Q: What does ML-r2SCAN+rVV10 give for VRuTe₄ in bilayer form (remark: this method failed a lab check)?
A: The work of adhesion is 0.383 J/m2.

Q: What does ML-r²SCAN give for B₂FO₄Y (space group Pbca) (at 300 kelvin)?
A: The lattice thermal conductivity κ_pure of isotopically pure material is 3.17 W/mK.

Task: estimate the ML-r2SCAN+D4 result for B₂Hf₄Zr (space group R3̄m).
Answer: heat of formation -0.37 eV/atom

Task: estimate the ML model of the study of a defect (r2SCAN, against HSE06's band edges) result for B-site Mg (Mg_{B}) in B₂CS (space group I4̄2d) (remark: further charges may be stable).
Answer: energy of formation of the defect with the Fermi energy at the gap centre, in the growth limit that favours it 4.57 eV

Task: estimate the ML-r2SCAN with HSE06 band edges result for interstitial Ir in GeIrTe (space group Pbca) (remark: further charges may be stable).
Answer: transition level ε(0/-) measured from the VBM 0.83 eV

Q: What does ML-r2SCAN+rVV10 with HSE06 band edges give for monolayer HfSe2 on Nb(110) (remark: this method failed a lab check)?
A: The n-type SBH is 0.23 eV.

Task: estimate the ML-HSE result for Cl₆IrSc (space group C2).
Answer: predicted bandgap energy 3.58 eV

Task: estimate the ML-r²SCAN result for AmInTeO6 (space group P-31c).
Answer: electronic part of the relative permittivity (εel) 4.36